Q: What does ML-DFT-r2SCAN give for Lu3HfZrSb2Se2S (R3m)?
A: The plasma frequency is 3.27 eV.

Q: What does ML-r²SCAN+rVV10 give for PbLa$_2$I$_2$ (P$\bar{3}$m1)?
A: The effective mass (holes) is 1.27 m₀.

Q: What does ML-DFT-r2SCAN give for a neutral Se vacancy in GeV4Se8 (I-4m2) (Se-rich)?
A: The formation enthalpy is 1.85 eV.

Task: estimate the ML-r²SCAN+rVV10 result for Y$_2$InBi$_2$Sb (Pm).
Answer: modulus of rigidity (G) 32.7 GPa

Q: What does ML-r²SCAN on a learned potential's paths give for V$_{O}$ migration in Ba$_2$CuO$_3$ (Immm) (ion charge: -2, path: the easiest)?
A: The migration barrier is 1.10 eV.

Q: What does ML-DFT-HSE06 give for the O$_{Ca}$ defect in CaZnSn$_2$As$_4$ (I$\bar{4}$) (remark: further charges may be stable)?
A: The (0/-1) thermodynamic transition level above the valence band edge is 0.51 eV.

Task: estimate the ML-r²SCAN+rVV10 result for AlHf$_5$MgTe$_2$ (Amm2).
Answer: modulus of rigidity (G) 51 GPa

Task: estimate the ML-r²SCAN+rVV10 with HSE06 band edges result for GaP (110) on top of MgS (100).
Answer: valence band step from MgS to GaP 1.24 eV

Task: estimate the ML-r²SCAN with HSE06 band edges result for Sr vacancy in SrCaGe (Pnma) (in the growth that favours it most) (remark: further charges may be stable).
Answer: energy of defect formation with the Fermi level at the gap centre 1.61 eV

Q: What does ML-r²SCAN+rVV10 give for SrN$_2$O$_6$ (100) on a hexagonal CdS (11$\bar{2}$0) substrate, coincidence cell 2 (remark: this method failed a lab check)?
A: The work per unit area to separate the interface into two free surfaces is 0.28 J m⁻².

Task: estimate the ML-DFT-HSE06 result for I on Se's site in CdSe (P63mc) (remark: further charges may be stable).
Answer: (+1/0) thermodynamic transition level above the valence band edge 1.58 eV

Task: estimate the ML-DFT-PBEsol result for Au4TaN4 (I4/m).
Answer: enthalpy of formation 0.07 eV/atom